Estimates, from a fitted model

ML-estimated band-gap energy [eV]:
Ag2IrO3 is 0.59
Al0.91B0.09N is 5.86
strontium gallium phosphide Sr5Ga2P6 is 1.13
TeSO5 is 4.14
LiMgP0.25V0.75O4 is 3.54
Ce0.85La0.15O1.975 (Fm-3m) is 3.15
Hg2.8Pb0.2AsSe4Br (P6_3mc, No. 186) is 2.05
zinc magnesium gallium oxide Zn0.31Mg0.69Ga2O4 is 4.98
Rb2Te9ZnSnSi3 is 1.35
CsPbBr2.8Cl0.2 is 2.38
Cs3Ga0.24Fe5.76ClO10 is 2.12
AgSbSe1.9Te0.1 is 0.77
titanium vanadium oxide Ti0.9V0.1O2 is 2.80
yttrium iron fluoride YFeF6 (Fm-3m, No. 225) is 4.20
mercury phosphide Hg3P4 is 0.92
B2.5Au2.5IO7 is 2.58
aluminum gallium oxide Al0.79Ga1.21O3 is 5.86
samarium barium zinc oxide Sm8Ba5Zn4O21 is 4.54
Te0.8O0.2 is 0.79
FeTe3H4S5 is 1.50
I5LuSSn2 is 2.03
Dy2HgSe4 is 1.28
Ba3FeO4Br is 2.49
nickel zinc telluride Ni0.04Zn0.96Te (P6_3mc, No. 186) is 2.08
Sb3I0.8O4Cl0.2 is 2.63
CuHgPS4 (I-4) is 2.08
CsPS2 is 2.93
Hg3(OI)2 is 2.21
LaAgO2 is 3.60
Ba2BeO2F2 is 6.11
mercury cadmium sulfide Hg0.96Cd0.04S is 1.42
CsTbSe2 is 2.93